formula, space group, theory, remark, estimated band gap [eV]
C₁₀H₉ClO₂, P1, ML-hybrid DFT (HSE06), -, 4.1
WO₄, Ibam, ML-hybrid DFT (HSE06), -, 2.5
InO(NO3), Cmme, ML-hybrid DFT (HSE06), -, 4.2
Na₅LuSe₂IBrO₉, P2₁/c, an ML model of an optimally tuned hybrid, -, 5.6
ZrZnInGeSe₆, C2/c, ML-DD-r2SCANH with spin-orbit coupling, -, 0.9
Sc₃NS₃, Pnma, ML-hybrid DFT (HSE06), -, 2.1
V16TeSe15, Fmm2, ML-GW (G₀W₀@r2SCAN), -, 1.3
Ho₂Tm₄C₃S₃, P6₃/mmc, ML-hybrid DFT (HSE06), 4f levels left out, 0.3